# Properties predicted by machine learning for possibly hypothetical materials (not calculations)

With ML-r²SCAN+rVV10, we obtain for amorphous Al42Zn35Ga23 oxide (remark: a learned potential made the glass) a ΔE_form of -2.41 eV per atom.